Estimated by a model fitted to DFT

| crystal | functional | remark | ideal work of separation [J m⁻²] |
|---|---|---|---|
| Y$_3$TaO$_7$(110) covered by Cu(100) | ML-predicted r2SCAN+rVV10 | this method failed a lab check: work of separation | 1.31 |